Approximate values: calculated results with some random noise added.

In this work, the valence band offset E_v(bottom layer) − E_v(top layer) for monolayer LaOI stacked on monolayer phosphorene (remark: this method failed a lab check: barrier for holes) at the approximate r2SCAN+rVV10 with HSE06 band edges level is 1.66 eV.
The approximate r2SCAN+rVV10 work of separation W_sep for a P4̄m2 AlInP₂(100) [zincblende (110)]/Amm2 BaTiO₃(010) junction is 1.9 J/m².
Approximate HSE06 hybrid DFT band line-up shift (Si₀.₇₅Ge₀.₂₅ minus Si) for nitrogen occupying Ge or Si lattice sites at the interface of Si₀.₇₅Ge₀.₂₅ on (110)-oriented silicon (1.19×10¹⁴ per cm²) (remark: another sort of site lies lower; the alloy is an ordered stand-in): 0.0 eV.
The approximate r2SCAN meta-GGA prediction for the partition energy in Si₀.₇₅Ge₀.₂₅ relative to Si of selenium occupying Ge or Si lattice sites at the interface of Si₀.₇₅Ge₀.₂₅ on (001)-oriented silicon (1.69×10¹⁴ per cm²) (remark: the alloy is an ordered stand-in) is about -0.04 eV.
Estimated complex binding energy for N_O (q = -1) + V_O (q = 0) -> (N_O-V_O) (q = -1) (energy cost of separating the pair) for an O vacancy next to a N-for-O substitution in beta-gallium oxide (approximate PBE0): about 0.04 eV.
Applied to vacancy-mediated W diffusion on the Ti sublattice in rutile titanium dioxide (2- charge state), approximate r2SCAN meta-GGA gives the 3D migration energy E_m (upper bound) as about 3.16 eV.
For migration of the Pt interstitial in θ-alumina (neutral charge state), approximate r2SCAN meta-GGA gives the 3D migration energy E_m (upper bound) as about 3.47 eV.
[approximate r2SCAN meta-GGA] The segregation energy E_seg from the Al₀.₂₅Ga₀.₇₅N interior for the Zn-for-Al or Zn-for-Ga substitution at the heterointerface of Al₀.₂₅Ga₀.₇₅N on (0001)-oriented GaN (2.85×10¹⁴ per cm²) is about -0.12 eV.
In this work, the conduction band offset E_c(film) − E_c(substrate) for the P3₁21 BaZnO₂(011̄2)/F4̄3m InAs(100) interface at the approximate r2SCAN+rVV10 with HSE06 band edges level is about 1.65 eV.
For Sn at a substitutional site next to Bi at a substitutional site in diamond cubic silicon, the lowest energy found at a separation of 4.52 Å relative to the nearest-neighbor pair (charge state +1) at the approximate r2SCAN meta-GGA level of theory is 0.01 eV.
